Estimates only: a machine-learned model predicted what each named method would give, and no value below is a calculation or measurement. Some random noise has been added.

The ML-HSE06 data give the pair binding energy (neutral charge states, negative if unbound) for substitutional Ga on the In site with the Ag interstitial as its nearest neighbour in zinc-blende InP as 0.3 eV.
Going by ML-HSE06, the pairwise binding energy for the nearest-neighbour configuration of Ca at a site normally held by Si and Al on a host lattice site in silicon (remark: all defects neutral) should be 1.28 eV.
If ML-r2SCAN+rVV10 is used for a film of Ta(110) on Mn5Si3-type Ti5Si3(10-10) with 1.1e15 S atoms per square centimetre at the interface (remark: this method has passed no lab check, and failed one on pairs that react), the resulting work of separation is 2.04 J/m2.
Note on Br occupying one Se site directly beside the Si-on-Se substitution in monolayer WSe2 (remark: all defects neutral): defect-pair binding energy with ML-HSE06 is 1.8 eV.
What does ML-r2SCAN+rVV10 give for the work of separation (relaxed, with the impurity staying on whichever surface gives the lower energy) of an overlayer of Sn(100) on Co-ended FeSi-type CoSi(111) with a sheet density of 3.8e14 O atoms per cm² at the buried interface (remark: this method has passed no lab check, and failed one on pairs that react)? 1.4 J/m2.
With exchange and correlation described by ML-HSE06, the neutral-pair binding energy for Pt substituting for Ga and S on the Sb sublattice in adjacent positions in the zinc-blende GaSb lattice is 0.73 eV.
We consider an interface holding S at 1/3 monolayer coverage between Pt(111) and α-cristobalite-type SiO2(101) (remark: not checked against measurements), for which the ML-r2SCAN relaxed work of separation (cost per unit area of detaching the film, with the impurity on the more favourable face) is 0.0 J/m2.
For the nearest-neighbour pair of Pt occupying one B site and substitutional P on the B site in cubic BN, ML-HSE06 gives the binding energy (separated minus paired, all defects neutral) as 1.2 eV.
Estimated impurity-modified work of separation for Ti(0001) in contact with WC-ended ζ-Fe2N-type W2C(110) across an interface containing 8.8e14 atoms/cm² of S (remark: this method has passed no lab check, and failed one on pairs that react) (ML-r2SCAN+rVV10): about 3.1 J/m2.
We report the ML-r2SCAN+rVV10 relaxed work of separation (cost per unit area of detaching the film, with the impurity on the more favourable face) for Pt(111) on Ti-ended 211 MAX-type Ti2AlC(0001) with a sheet density of 7.1e14 F atoms per cm² between them (remark: this method has passed no lab check, and failed one on pairs that react) as about 1.7 J/m².
The predicted segregation energy (dopant energy at the best interface site minus that inside the semiconductor) for Zn on the Ge sublattice at the interface between Ca5Si3 (relaxed from COD 1525743) and Ge(001) (remark: an idealized interface), using ML-r2SCAN, is -1.0 eV.
